At the ML-r²SCAN level, Ba2Au3 (Immm) shows an absorptive part of the interband relative permittivity at 1.25 eV of 17.
At the ML-r²SCAN level, Ag2Nb4As (I4/mmm) shows a density of states at the Fermi level with spin-orbit coupling of 0.63 per eV per atom.
At the ML-r2SCAN with HSE06 band edges level, a Li_Cd center in Cu2CdGeSe2S2 (Fmm2) (at the allowed chemical potentials that minimize its formation energy) (remark: further charges may be stable) shows an E_f(q = -1, EF = E_VBM) of 0.7 eV.
According to ML-r²SCAN, Ta5NbNiAu3 (C2/m) has a visible light transmittance of a 10 nm film of 21 %.